Estimates for ideal, clean interfaces

[surrogate r2SCAN+rVV10] TiNiSn(110)/AgLaOS(102) interface: work of separation = 1.82 J/m²
[surrogate r2SCAN+rVV10] K(110)/NiSi₂(111) stack (remark: this method has passed no lab check, and failed one on pairs that react): work of separation = 1.16 J/m²
[surrogate r2SCAN+rVV10] I41/amd CaCrO4(110) on I41/amd YPO4(110): work of separation = 0.93 J/m²
[surrogate r2SCAN+rVV10] NbRu(110)/hexagonal MoTe₂(0001) interface (remark: this method failed a lab check: work of separation): work of separation = 1.53 J/m²
[surrogate r2SCAN+rVV10] rhombohedral LaAlO₃(0001)/SrSb₂O₆(112̄0) interface: work of separation = 2.18 J/m²
[surrogate r2SCAN+rVV10] TaP(103)/YH₂(111) interface: work of separation = 2.02 J/m²
[surrogate r2SCAN+rVV10] In₆S₇(100)/LaAsTe(001) interface: work of separation = 0.77 J/m²
[surrogate r2SCAN+rVV10] Au(001)/MgB-terminated MgB₂(101̄4) stack (remark: this method has passed no lab check, and failed one on pairs that react): work of separation = 2.65 J/m²
[surrogate r2SCAN+rVV10] In(110)/Sr₂Ta₂O₇(010) interface (remark: this method failed a lab check: work of separation): work of separation = 0.44 J/m²
[surrogate r2SCAN+rVV10] SrPd₂(100)/Al(111) interface: work of separation = 2.79 J/m²
[surrogate r2SCAN+rVV10] Pd₃S(001)/Se(101̄0) interface (remark: this method failed a lab check: work of separation): work of separation = 1.53 J/m²
[surrogate r2SCAN+rVV10] TaRu(110)/Ru(101̄0) interface: work of separation = 5.8 J/m²
[surrogate r2SCAN+rVV10] WS₂(0001)/LaBr₃(101̄0) interface: work of separation = 0.2 J/m²
[surrogate r2SCAN+rVV10] HfTe₂(0001)/Ba₄Ta₂O₉(0001) interface (remark: this method failed a lab check: work of separation): work of separation = 0.32 J/m²
[surrogate r2SCAN+rVV10] BaSrTi₂O₆(110) [perovskite (100)]/MnTe(101̄2) interface: work of separation = 0.91 J/m²
[surrogate r2SCAN+rVV10] TiO₂(110) (P4₂/mnm)/AlSb(100) interface: work of separation = 1.14 J/m²